Values estimated by a neural network for known or invented materials:

We ran ML-r²SCAN on Sr7LaY4Ge12Au16 (#115) and found that its ε2^inter(0.5 eV) is 57.